According to ML-r²SCAN, Y3Al6Ga6Ni2Ge5 [I-4m2, #119] has an estimated energy band gap of 0.00 eV.
According to ML-r²SCAN, Ti13Tl2Tc2Bi3 [C2, #5] has an estimated energy band gap of 0.00 eV.